These calculated values have been blurred a little, so none is exact

m-HfO₂, (Hᵢ–Ta_Hf) defect complex by approximate HSE06 -> binding energy (positive if they attract) (between neutral defects) 2.86 eV